MnSnMoO<sub>7</sub> in P-1, (10-1) surface plane, from the bulk band edges by ML-HSE → ionization potential (IP) 9.09 eV